Formula  Symmetry  Case  Theory  Remark  Result
monoclinic As2S6Sr3  C2/c  -  ML-r2SCAN+rVV10  -  orientation-averaged linear expansion coefficient α(300 K) 17.4 10⁻⁶/K
NbGa3/Si(110), with S segregation  -  -  ML-r2SCAN with HSE06 band edges  this method failed a lab check  barrier height ΦBn 0.34 eV
ScB2/β-Ga2O3(001)  -  -  ML-r²SCAN  -  interfacial energy γ -1.56 J/m²
a-(Al0.54Lu0.46)2O3  -  -  ML-r²SCAN  a learned potential made the glass  low-frequency dielectric constant 11.5
tetragonal LiMn3O5  I-4m2  -  ML-r2SCAN+U  -  shear modulus of elasticity 62 GPa
a-Ta2TeS2  -  -  ML-r²SCAN  a learned potential made the glass  low-frequency dielectric constant 19.0
monoclinic Al2Ge2O7  C2/c  Mg dopant on an Al site (Mg_{Al})  ML-DD-RSH-CAM  further charges may be stable  E(0/−1) - E_VBM 3.02 eV
hexagonal C3Ca3Se  P-6m2  calculated at 300 K  ML-r²SCAN  -  lattice thermal conductivity κ_pure of isotopically pure material 2.41 W/m·K
a-N:H (42 at.% H, ρ = 1.506 g/cm³)  -  -  ML-r2SCAN+rVV10  a learned potential made the glass  ΔEf -0.23 eV atom⁻¹
monoclinic manganese pyrophosphate(100) surface  C2/c  from the bulk band edges  ML-HSE06  -  ionisation energy 7.30 eV
SrGa2O4  P21/c  La on Sr's site  ML-HSE06  further charges may be stable  E(+1/0) - E_VBM 4.78 eV
monoclinic AgBIn2NPSe2  Cm  -  ML-QSGW  -  estimated energy gap 1.59 eV
N10H24Sn2O14  P-1  -  ML-r2SCAN+rVV10  -  effective mass of electrons 4.9 m₀
amorphous Ge44Na7S49  -  -  ML-r2SCAN+D3  a learned potential made the glass  formation energy E_f -0.27 eV atom⁻¹
monoclinic Cd2HgS15Tc2W4  C2  -  ML-r2SCAN and r2SCAN+rVV10  -  clamped-ion dielectric permittivity ε(∞) 9.1
Al0.875Ga0.125As0.5625P0.4375/In0.0625Al0.9375As0.875Sb0.125 on InP(001)  -  -  ML-HSE06+SOC  this method failed a lab check  CBO (second layer − the first layer) 0.26 eV
orthorhombic O16Sn7Zr  Immm  -  ML-HSE06  -  clamped-ion dielectric permittivity ε(∞) 3.94
monoclinic Ca2O20Sn3Te2W3  Pm  -  ML-r²SCAN  -  r2SCAN-calculated ε_inf 4.48
Y dissolved in Ni at 750 K  -  -  ML-r²SCAN  -  Gibbs free energy of grain boundary segregation -1.68 eV
ZnTe/Al0.5Ga0.5As0.9375P0.0625 heterojunction, pseudomorphic on GaAs(001)  -  -  ML-HSE06+SOC  this method failed a lab check  VBO (first layer − the second layer) 0.62 eV
monoclinic AuPdZn4  C2/m  -  ML-r2SCAN, quasi-harmonic to first order  -  average linear CTE at 300 K (r2SCAN) 18.5 10⁻⁶/K
rhombohedral Ag3Bi3Se8Sn  R-3m  -  ML-r2SCAN+rVV10  -  bulk modulus B 55 GPa
monoclinic Ba2BiNbO6(001) surface  C2/m  from the bulk band edges  ML-r²SCAN  -  ionisation energy 3.13 eV
orthorhombic AuNa2Sb  Cmcm  vacant Sb site (Va_{Sb})  ML-DD-RSH-CAM  further charges may be stable  E(+1/0) - E_VBM 0.72 eV